formula	space group	theory	remark	result
crystalline TaYN2 gate on Al2O3	-	ML-r2SCAN	a learned potential made the glass; this method failed a lab check	effective gate work function φm,eff 3.88 eV
La3Ga2Sn3	Cmcm	ML-r2SCAN	-	ħω_p 2.21 eV
Mn5V4TeMoPb8	Ima2	ML-r2SCAN	-	predicted band gap 0.00 eV
half-Heusler SnPtHf	-	ML-r2SCAN and r2SCAN+rVV10	-	ε(0) 18.7
trigonal Hf2N2S (0001)/cubic Ca3BiN (110) stack	-	ML-r2SCAN+rVV10 with HSE06 band edges	-	valence band offset ΔEv (positive if lower in the substrate) -2.28 eV
junction between Al0.625Ga0.375As0.3125P0.6875 and InAlP (In content 12.5%), pseudomorphic on InAs(001)	-	ML-HSE06 + spin-orbit coupling	this method failed a lab check	conduction band offset ΔEc (positive if lower in the first layer) 0.00 eV
rhombohedral ordered CdTe0.5S0.5	R3m	ML-r2SCAN+rVV10	-	predicted band gap 0.36 eV
amorphous SiO2/HfO2 stack with a layer of cesium oxide at a cation areal density of 3.6×10¹⁴ cm⁻²	-	ML-r2SCAN	a learned potential made the glass; this method failed a lab check; the HfO2 is largely crystalline	threshold voltage shift ΔVth -2.185 V